Q: What does ML-r2SCAN give for monoclinic Nd4N2S3 in C2/m?
A: The electron polaron binding is 89 meV.

Q: What does ML-r2SCAN give for rhombohedral ScTlSn2O2F4 in R3m?
A: The electron polaron binding is 124 meV.

Q: What does ML-r²SCAN+rVV10 and r²SCAN give for triclinic NaAlSe2 in P-1?
A: The electron polaron binding is 39 meV.

Task: estimate the ML-r2SCAN result for orthorhombic CaGeOSe2 in P212121.
Answer: electron polaron binding 49 meV

Task: estimate the ML-r²SCAN+rVV10 and r²SCAN result for Pb(AsF6)F in P-1.
Answer: electron polaron binding 229 meV

Q: What does ML-r2SCAN give for tetragonal NdSb2O4I in P4/mmm?
A: The electron polaron binding is 45 meV.

Task: estimate the ML-r2SCAN result for tetragonal LiGaS2 (lithium thiogallate) in I-42d.
Answer: electron polaron binding 47 meV

Q: What does ML-r2SCAN give for triclinic Sc14Ag7SnPd10O36 in P1?
A: The electron polaron binding is 130 meV.

Task: estimate the ML-r2SCAN result for NdSbSe4 in C2/c.
Answer: electron polaron binding 20 meV

Task: estimate the ML-r2SCAN result for tetragonal ZnCrO4 (zinc chromate) in I41/amd.
Answer: electron polaron binding 172 meV

Q: What does ML-r2SCAN give for trigonal Ni3CaTa2O9 in P-3m1?
A: The electron polaron binding is 242 meV.

Task: estimate the ML-r2SCAN result for CaGe2B2O8 in Pnma.
Answer: electron polaron binding 168 meV

Task: estimate the ML-r2SCAN result for tetragonal YTaO4 (yttrium tantalate) in I41/amd.
Answer: electron polaron binding 175 meV

Q: What does ML-r2SCAN give for tetragonal CuAl3Si2Se2 in P-4m2?
A: The electron polaron binding is 13 meV.

Q: What does ML-r2SCAN give for monoclinic Mg2Mn3O8 in C2/m?
A: The electron polaron binding is 178 meV.

Q: What does ML-r2SCAN give for Mg4La6O12Se in I-43m?
A: The electron polaron binding is 172 meV.